Surrogate-model predictions

Calculations on a Sn(101)/fcc Co(100) stack with estimated r2SCAN+rVV10 yield an ideal work of separation (W_sep) of 2.92 J/m².

Calculations on an Ag₃Sn(001)/TaB(111) stack with estimated r2SCAN+rVV10 yield an ideal work of separation (W_sep) of 2.3 J/m².